Estimated by a model fitted to DFT

Crystal & Theory & Work of separation [J/m²] \\
\hline
YCu5(10-10)/NbGa3(112) interface & ML-estimated r2SCAN+rVV10 & 2.77 \\